Estimates from a network trained on simulations for known or invented materials (not calculations):

ZnHf2S4 (P-3m1, #164) was studied in ML-hybrid DFT (HSE06), where its estimated Eg equals 0.00 eV.